Compound; Symmetry; Theory; Remark; Result
germanium dioxide (100) [P42/mnm] contacted by MgCu2(110) [Fd-3m]; -; ML-r²SCAN+rVV10 with HSE06 band edges; this method failed a lab check; electron barrier -0.01 eV
La3Zr2In3Ge3; P4/mmm; ML-r2SCAN meta-GGA; -; shear modulus 40.4 GPa